Learned estimates of DFT results for real and hypothetical materials

amorphous SiO2/HfO2 gate stack with 50% Ac–50% Te oxide dipole layer; ML-DFT (r2SCAN) (remark: a learned potential made the glass; this method failed a lab check; the HfO2 is largely crystalline); V_t shift -0.66 V